{"compound": "Ag(111) on top of PbWO₄(001)", "method": "ML-r2SCAN+rVV10", "spacing [Å]": 2.4}